Calculated results with some random noise added

At the approximate HSE06 level, a complex of a Sc_Hf substitution and Ta in place of one Hf atom in ferroelectric orthorhombic HfO2 (remark: some electrons of Sc_Hf–Ta_Hf(-6) may be the host's own; Sc_Hf–Ta_Hf(-6) may not be converged; some electrons of Sc_Hf–Ta_Hf(-8) may be the host's own; Sc_Hf–Ta_Hf(-8) may not be converged) shows an energy of the -6/-8 transition above the valence band top of 6.43 eV.
At the approximate HSE06 level, substitutional Ge on the Al sublattice paired with Ge in place of one Al atom in α-Al2O3 shows a transition level for +2/0 relative to the VBM of 5.02 eV.